- amorphous (La2O3)0.84(Y2O3)0.16: ML-r2SCAN+rVV10 (remark: a learned potential made the glass) energy of formation ΔEf -3.67 eV per atom
- amorphous Mo15W15Co8B62 (at.%): ML-r²SCAN (remark: a learned potential made the glass) energy of formation ΔEf -0.06 eV per atom
- amorphous Fe72Hf18B10: ML-r²SCAN (remark: a learned potential made the glass) energy of formation ΔEf 0.01 eV per atom
- amorphous Ti69Mo27Si4 (at.%): ML-r²SCAN (remark: a learned potential made the glass) energy of formation ΔEf 0.05 eV per atom
- amorphous Co48Fe24B28 (at.%): ML-r²SCAN (remark: a learned potential made the glass) energy of formation ΔEf -0.02 eV per atom
- amorphous Fe51Cu31Al12Zr6: ML-r²SCAN (remark: a learned potential made the glass) energy of formation ΔEf 0.04 eV per atom
- amorphous (Ta2O5)0.96(Al2O3)0.04: ML-r2SCAN+rVV10 (remark: a learned potential made the glass) energy of formation ΔEf -3.03 eV per atom
- amorphous Zr56Ca23Hf14W7 (at.%): ML-r²SCAN (remark: a learned potential made the glass) energy of formation ΔEf 0.25 eV per atom
- amorphous (ZrO2)0.38(TiO2)0.38(HfO2)0.24: ML-r2SCAN+rVV10 (remark: a learned potential made the glass) energy of formation ΔEf -3.55 eV per atom
- amorphous (SiO2)0.78(La2O3)0.13(BaO)0.09: ML-r2SCAN+rVV10 (remark: a learned potential made the glass) energy of formation ΔEf -3.22 eV per atom
- amorphous Mg50In43Zn4Al3 oxide: ML-r2SCAN+rVV10 (remark: a learned potential made the glass) energy of formation ΔEf -2.28 eV per atom
- amorphous As19Ag11S70: ML-r2SCAN+rVV10 (remark: a learned potential made the glass) energy of formation ΔEf 0.04 eV per atom